Calculated results with some random noise added

[approximate DFT-HSE06] alpha-gallium nitride, pair made of a magnesium atom occupying a gallium lattice site and an interstitial fluorine atom (remark: Mg_Ga–F_i can rearrange into a lower defect; F_i can rearrange into a lower defect): binding energy (Fermi energy at mid-gap, energy released on pairing) = 0.03 eV
[approximate DFT-HSE06] B4 zinc oxide, pair made of an aluminum atom occupying a zinc lattice site and an aluminum atom occupying a zinc lattice site: binding energy (neutral defects, energy released on pairing) = -0.51 eV
[approximate DFT-HSE06] alpha-Al2O3 in R-3c, Ge on Al's site next to a vacancy of O (remark: Ge_Al–v_O(-3) can rearrange into a lower defect; Ge_Al–v_O can rearrange into a lower defect; some electrons of Ge_Al(-3) may be the host's own): binding energy (Fermi energy at the conduction band edge, energy released on pairing) = 2.78 eV
[approximate DFT-HSE06] diamond cubic Si in Fd-3m, Sb on Si's site next to Te on Si's site: binding energy (neutral defects, energy released on pairing) = 0.16 eV
[approximate DFT-HSE06] α-quartz silica in P3₂21, pair made of a boron atom occupying a silicon lattice site and a fluorine atom occupying an oxygen lattice site: binding energy (B_Si (q = -1) + F_O (q = +1) -> (B_Si–F_O) (q = 0), energy released on pairing) = 3.4 eV
[approximate DFT-HSE06] 4H-silicon carbide, pair made of an arsenic atom occupying a silicon lattice site and a carbon vacancy defect: binding energy (As_Si (q = +1) + Vac_C (q = +2) -> (As_Si–Vac_C) (q = +3), energy released on pairing) = 0.08 eV
[approximate DFT-HSE06] baddeleyite-type hafnia, pair made of a sulfur atom occupying an oxygen lattice site and an yttrium atom occupying a hafnium lattice site (remark: a level of S_O–Y_Hf may be missing): binding energy (S_O (q = +2) + Y_Hf (q = -1) -> (S_O–Y_Hf) (q = +1), energy released on pairing) = 0.89 eV
[approximate DFT-HSE06] α-quartz germania in P3₁21, pair made of a silicon atom occupying a germanium lattice site and an oxygen vacancy defect (remark: Si_Ge–v_O(+2) may not be converged): binding energy (Fermi level at the host's own trapped hole's level, energy released on pairing) = -0.16 eV
[approximate DFT-HSE06] romarchite (tin monoxide), pair made of a fluorine atom occupying an oxygen lattice site and a potassium atom occupying a tin lattice site: binding energy (Fermi energy at the valence band edge, energy released on pairing) = 0.54 eV
[approximate DFT-HSE06] wurtzite aluminum nitride, pair made of a carbon atom occupying a nitrogen lattice site and a hafnium atom occupying an aluminum lattice site: binding energy (C_N (q = +1) + Hf_Al (q = +1) + h⁺ -> (C_N–Hf_Al) (q = +3), energy released on pairing) = -0.38 eV
[approximate DFT-HSE06] antiferrodistortive STO, oxygen–strontium divacancy (remark: sensitive to the host's soft mode; the perfect host can distort, which the reference lacks): binding energy (Vac_O (q = +2) + Vac_Sr (q = -2) -> (Vac_O–Vac_Sr) (q = 0), energy released on pairing) = 0.2 eV
[approximate DFT-HSE06] β-gallium(III) oxide, pair made of an indium atom occupying a gallium lattice site and an interstitial hydrogen atom: binding energy (Fermi level at the host's own trapped hole's level, energy released on pairing) = -0.07 eV
[approximate DFT-HSE06] bixbyite indium(III) oxide, pair made of a gallium atom occupying an indium lattice site and an indium vacancy defect: binding energy (neutral defects, energy released on pairing) = 0.74 eV
[approximate DFT-HSE06] zinc-blende gallium arsenide, pair made of a nitrogen atom occupying an arsenic lattice site and a zinc atom occupying a gallium lattice site: binding energy (N_As (q = 0) + Zn_Ga (q = -1) -> (N_As–Zn_Ga) (q = -1), energy released on pairing) = -0.18 eV
[approximate DFT-HSE06] 2H-molybdenum disulphide, pair made of a carbon atom occupying a sulfur lattice site and a tantalum atom occupying a molybdenum lattice site: binding energy (C_S (q = 0) + Ta_Mo (q = -1) -> (C_S–Ta_Mo) (q = -1), energy released on pairing) = -0.25 eV
[approximate DFT-HSE06] hafnium silicate in I4₁/amd, pair made of a fluorine atom occupying an oxygen lattice site and silicon on the hafnium site: binding energy (F_O (q = +1) + Si_Hf (q = +1) -> (F_O–Si_Hf) (q = +2), energy released on pairing) = 0.53 eV